Estimates for ideal, clean interfaces

According to ML-predicted r2SCAN+rVV10, P63/mmc Zr2InN(0001) on C2/c CaGa4O7(20-1) (remark: this method failed a lab check: work of separation) has a work of interfacial separation of 2.6 J m⁻².

According to ML-predicted r2SCAN+rVV10, the monoclinic Sr$_2$Ru$_3$O$_{10}$(10$\bar{1}$)/cubic Co$_2$MnSi(110) interface has a work of interfacial separation of 3.1 J m⁻².

At the ML-predicted r2SCAN+rVV10 level, the marcasite-type CuSe$_2$(001)/orthorhombic YAlO$_3$(110) interface (remark: this method failed a lab check: work of separation) shows a work of interfacial separation of 0.6 J m⁻².

At the ML-predicted r2SCAN+rVV10 level, the AlB2-type YbSi$_2$(10$\bar{1}$1)/orthorhombic YCuS$_2$(100) interface (remark: this method failed a lab check: work of separation) shows a work of interfacial separation of 0.7 J m⁻².

According to ML-predicted r2SCAN+rVV10, Cmcm BaPd(010) on R-3c TeO3(01-12) (remark: this method failed a lab check: work of separation) has a work of interfacial separation of 3.4 J m⁻².

At the ML-predicted r2SCAN+rVV10 level, P4/mbm Hf3Ge2(110) on Pm-3m ScPd3(100) shows a work of interfacial separation of 4 J m⁻².

At the ML-predicted r2SCAN+rVV10 level, the orthorhombic Nb$_5$B$_6$(010)/α-Li$_3$N(10$\bar{1}$0) interface (remark: this method failed a lab check: work of separation) shows a work of interfacial separation of 2.4 J m⁻².

According to ML-predicted r2SCAN+rVV10, the rhombohedral LaCuO$_3$(11$\bar{2}$0)/C15 YPt$_2$(110) interface has a work of interfacial separation of 3.6 J m⁻².

At the ML-predicted r2SCAN+rVV10 level, the monoclinic Pd$_5$B$_2$(100)/tetragonal Mo$_5$Si$_3$(101) interface shows a work of interfacial separation of 4 J m⁻².

At the ML-predicted r2SCAN+rVV10 level, Pnma SrNbO3(100) on Pnma LaLuO3(001) (remark: this method failed a lab check: work of separation) shows a work of interfacial separation of 2.8 J m⁻².

According to ML-predicted r2SCAN+rVV10, Fm-3m HfC(100) on Fm-3m Rb2TeCl6(100) (remark: this method failed a lab check: work of separation) has a work of interfacial separation of 0.3 J m⁻².

At the ML-predicted r2SCAN+rVV10 level, the hexagonal Dy(0001)/cubic YbHg(111) interface shows a work of interfacial separation of 1.9 J m⁻².

At the ML-predicted r2SCAN+rVV10 level, the rock-salt LiF(100)/tetragonal MnF$_2$(100) interface shows a work of interfacial separation of 0.4 J m⁻².

At the ML-predicted r2SCAN+rVV10 level, the orthorhombic TiSi(001)/orthorhombic Cr$_3$C$_2$(001) interface shows a work of interfacial separation of 3.9 J m⁻².

According to ML-predicted r2SCAN+rVV10, the bcc Nb(100)/rock-salt KI(100) interface (remark: this method failed a lab check: work of separation) has a work of interfacial separation of 0.5 J m⁻².

According to ML-predicted r2SCAN+rVV10, the hexagonal TiB$_2$(0001)/rock-salt NdSb(100) interface has a work of interfacial separation of 2.5 J m⁻².